README: all listed values are machine-learned estimates of what the stated method would give and should not be cited as calculations or measurements. Some random noise has been added.

When the Zn interstitial at the LaIr2/Si(110) interface (remark: an idealized interface) is treated with surrogate r2SCAN, the segregation energy (best interface site versus semiconductor bulk, negative values favour pile-up) is -2.6 eV.
The table lists the surrogate r2SCAN interface segregation energy (lowest-energy interface site minus semiconductor bulk site) for the O interstitial at the buried interface of In-covered Si(110) (remark: an idealized interface) as about -0.7 eV.
What does surrogate r2SCAN give for the segregation energy per atom (most stable interface position minus a position inside the semiconductor) of one Mo atom in an interstitial position at the interface of Sb on SiGe(001) (remark: an idealized interface)? -1.7 eV.
Our surrogate r2SCAN estimate of the segregation energy (best interface site versus semiconductor bulk, negative values favour pile-up) for the Pt interstitial at the plane of contact between ZrSi and Ge(001) (remark: an idealized interface) is -1.8 eV.
Entry for the Mo interstitial at the buried interface of LaSi-covered SiGe(001) (remark: an idealized interface): surrogate r2SCAN segregation energy (best interface site versus semiconductor bulk, negative values favour pile-up) = about -0.33 eV.
This section concerns Zr on Si(111) with one Zn atom in an interstitial position at the interface (remark: an idealized interface), whose segregation energy (best interface site versus semiconductor bulk, negative values favour pile-up) in surrogate r2SCAN is about -2.15 eV.
With exchange and correlation described by surrogate r2SCAN, the interfacial segregation energy for substitutional Zn on the Si site at the plane of contact between Lu and Si(111) (remark: an idealized interface) is -2.3 eV.
Based on surrogate r2SCAN, the interfacial segregation energy for interstitial Cu at the boundary between Ge(001) and a film of YPb3 (remark: an idealized interface) is estimated at about -1.7 eV.
For a system consisting of substitutional Al on the Ge site at the interface between Pd2Si and Ge(111) (remark: an idealized interface), the surrogate r2SCAN dopant segregation energy (positive if the dopant prefers the semiconductor interior to every interface site) is -1.7 eV.
Next is Sb substituting for Ge at an interface site in the Lu3Si5 (AlB2 type with ordered vacancies)/Ge(111) stack (remark: an idealized interface), where surrogate r2SCAN puts the interfacial segregation energy at about -1.2 eV.
